Surrogate-model predictions

Q: What does surrogate r2SCAN+rVV10 give for WC(101̄0) grown on Cr₂O₃(0001) (remark: this method failed a lab check: work of separation)?
A: The interface separation energy is 1.01 J/m².

Task: estimate the surrogate r2SCAN+rVV10 result for β-W(100) grown on PdCoO₂(011̄5).
Answer: interface separation energy 4.51 J/m²

Q: What does surrogate r2SCAN+rVV10 give for TiSi₂(001) (Cmcm) grown on Sr₂ZnN₂(110) (remark: this method failed a lab check: work of separation)?
A: The interface separation energy is 1.49 J/m².

Task: estimate the surrogate r2SCAN+rVV10 result for V₃B₄(112) grown on Ti(101̄0).
Answer: interface separation energy 4.89 J/m²

Q: What does surrogate r2SCAN+rVV10 give for PdCu₃(111) grown on ScB₁₂(111)?
A: The interface separation energy is 4.26 J/m².

Task: estimate the surrogate r2SCAN+rVV10 result for Fm-3m ZrC(100) on Fm-3m GeTe(100) (remark: this method failed a lab check: work of separation).
Answer: interface separation energy 1.35 J/m²

Q: What does surrogate r2SCAN+rVV10 give for Pm-3m PrMg(100) on Pnma BaI2(100) (remark: this method failed a lab check: work of separation)?
A: The interface separation energy is 0.74 J/m².

Task: estimate the surrogate r2SCAN+rVV10 result for Zn₂SnO₄(010) [spinel (110)] grown on CuGaTe₂(110).
Answer: interface separation energy 1.17 J/m²

Task: estimate the surrogate r2SCAN+rVV10 result for FePd(001) grown on NdZn(100).
Answer: interface separation energy 3.51 J/m²

Q: What does surrogate r2SCAN+rVV10 give for Pt₂Ge(101̄0) grown on RuGe(110) (remark: this method failed a lab check: work of separation)?
A: The interface separation energy is 2.92 J/m².

Task: estimate the surrogate r2SCAN+rVV10 result for Ru(101̄0) grown on Ni₃Se₂(101̄1).
Answer: interface separation energy 2.97 J/m²

Q: What does surrogate r2SCAN+rVV10 give for Pd(100) grown on GaAs(111)B (remark: this method failed a lab check: work of separation)?
A: The interface separation energy is 2.79 J/m².

Task: estimate the surrogate r2SCAN+rVV10 result for triclinic HfZrO₄(001) [baddeleyite (001)] grown on PrN(100).
Answer: interface separation energy 1.87 J/m²

Task: estimate the surrogate r2SCAN+rVV10 result for C2/m Zn2V2O7(110) on P2/c LuTaO4(010).
Answer: interface separation energy 1.71 J/m²

Task: estimate the surrogate r2SCAN+rVV10 result for F-43m TiNiSn(110) on I-4 ZnIn2Te4(100).
Answer: interface separation energy 1.6 J/m²

Task: estimate the surrogate r2SCAN+rVV10 result for Pnnm NiSb2(010) on Fm-3m NaCl(100) (remark: this method failed a lab check: work of separation).
Answer: interface separation energy 0.21 J/m²

Task: estimate the surrogate r2SCAN+rVV10 result for BaTe(100) grown on BeTe(100).
Answer: interface separation energy 0.62 J/m²

Q: What does surrogate r2SCAN+rVV10 give for Ta(110) grown on Ta₆S(001)?
A: The interface separation energy is 4.38 J/m².

Task: estimate the surrogate r2SCAN+rVV10 result for YNi₂(111) grown on SiO₂(101) (I4̄2d) (remark: this method failed a lab check: work of separation).
Answer: interface separation energy 3.3 J/m²

Q: What does surrogate r2SCAN+rVV10 give for BaAg₅(101̄0) grown on TaSb₂(201̄)?
A: The interface separation energy is 1.64 J/m².

Task: estimate the surrogate r2SCAN+rVV10 result for MgB₂(0001) grown on Al(110).
Answer: interface separation energy 3.3 J/m²

Q: What does surrogate r2SCAN+rVV10 give for Pm-3m BaSnO3(100) on Pa-3 ZnSe2(100)?
A: The interface separation energy is 0.65 J/m².

Q: What does surrogate r2SCAN+rVV10 give for Pd₂Si(101̄0) grown on SrNiF₆(101̄0) (remark: this method failed a lab check: work of separation)?
A: The interface separation energy is 2.56 J/m².

Task: estimate the surrogate r2SCAN+rVV10 result for MgAg(100) grown on Zr₉S₂(001).
Answer: interface separation energy 2.74 J/m²

Q: What does surrogate r2SCAN+rVV10 give for LaBi(100) grown on Sr₂Nb₂O₇(010) (remark: this method failed a lab check: work of separation)?
A: The interface separation energy is 0.64 J/m².

Q: What does surrogate r2SCAN+rVV10 give for ScPtSb(110) grown on MgBe₂N₂(0001)?
A: The interface separation energy is 0.65 J/m².

Q: What does surrogate r2SCAN+rVV10 give for I4/mmm NbGa3(001) on Immm CsS(101) (remark: this method failed a lab check: work of separation)?
A: The interface separation energy is 0.38 J/m².

Q: What does surrogate r2SCAN+rVV10 give for Ia-3 Pr2O3(110) on Pnma YScO3(001)?
A: The interface separation energy is 1.71 J/m².

Task: estimate the surrogate r2SCAN+rVV10 result for NdMg₂(111) grown on SrZn₂As₂(0001) (remark: this method failed a lab check: work of separation).
Answer: interface separation energy 1.88 J/m²

Task: estimate the surrogate r2SCAN+rVV10 result for Pb(001)/rock salt-structured NaCl(110) (remark: this method failed a lab check: a work of adhesion's change between two substrates).
Answer: work of interfacial separation per unit area 0.28 J/m²

Q: What does surrogate r2SCAN+rVV10 give for TaO₂(100) grown on monoclinic HfZrO₄(102̄) [ferroelectric hafnia (210)] (remark: this method failed a lab check: work of separation)?
A: The interface separation energy is 2.13 J/m².

Q: What does surrogate r2SCAN+rVV10 give for HfTe₃(001) grown on La₂O₂S(011̄1) (remark: this method failed a lab check: work of separation)?
A: The interface separation energy is 0.55 J/m².